Predictions of a model fitted to DFT (not simulated directly):

When orthorhombic Cs2HgS2 (cesium mercury sulfide) [Cmmm] (at T = 300 K) is calculated with ML-r²SCAN+rVV10, the lattice thermal conductivity is 0.96 W/(m K).